a-HfO2 covered by crystalline Ru3Tc, interfacial oxygen 7 nm⁻² by ML-r2SCAN (remark: a learned potential made the glass) => unrelaxed W_sep 1.88 J/m2
a-HfO2 covered by largely disordered Cr3Ca, interfacial oxygen 2 nm⁻² by ML-r2SCAN (remark: a learned potential made the glass) => unrelaxed W_sep 3.69 J/m2
LaPt on amorphous SiO2 by ML-r2SCAN (remark: a learned potential made the glass) => unrelaxed W_sep 1.87 J/m2
a-SiO2 covered by crystalline NbAlN2 by ML-r2SCAN (remark: a learned potential made the glass) => unrelaxed W_sep 1.80 J/m2
crystalline AgTi on amorphous HfO2 by ML-r2SCAN (remark: a learned potential made the glass) => unrelaxed W_sep 2.84 J/m2
a-Al2O3 covered by crystalline Ti3MoN4, interfacial oxygen 4.5 nm⁻² by ML-r2SCAN (remark: a learned potential made the glass) => unrelaxed W_sep 3.72 J/m2
a-SiO2 covered by crystalline W3MoN4 by ML-r2SCAN (remark: a learned potential made the glass) => unrelaxed W_sep 0.67 J/m2
ZnLa on amorphous HfSiO4 by ML-r2SCAN (remark: a learned potential made the glass) => unrelaxed W_sep 2.29 J/m2